Surrogate-model predictions

Formula	Space group	System	Method	Result
SiC	-	+3 state of the Mo interstitial, 3C	surrogate r2SCAN	long-range migration barrier 2.63 eV
tetragonal hafnium silicate	I41/amd	interstitial vanadium diffusion, zircon-type, net charge +5	ML-estimated HSE06	migration barrier 1.08 eV